Estimates, from a fitted model

# ML-estimated phononic thermal conductivity [W/m·K]; ML-estimated melting point T_m [kelvins]; ML-estimated total thermal conductivity [W/(m K)]; ML-estimated Knoop hardness [HV]
PbSe0.98S0.02 1.68, 1330, 1.63, 52
Sr$_{0.02}$Zn$_{0.98}$Se 11.0, 1720, 8.4, 133
TlSnS$_{2}$ 0.88, 846, 0.95, 61
Cu$_{0.01}$Bi$_{2}$Te$_{2.08}$Se$_{0.92}$ [No. 166] 0.94, 871, 0.89, 106
BiIrAs [No. 14] 7.9, 1431, 7.3, 673
TbAuB 7.7, 1744, 14.2, 731
KCdP 2.73, 1133, 3.48, 214
MnSb$_{2}$Te 1.26, 962, 5.4, 153
Eu$_{3}$Cd$_{6}$Ag$_{6}$Sb$_{8}$ 0.68, 1022, 6.7, 174
LaAsS 3.70, 1896, 2.07, 343
Ca3AlSb3 1.44, 1460, 1.52, 292
RbCo$_{3}$Ag$_{4}$O$_{7}$ 5.3, 1226, 2.59, 465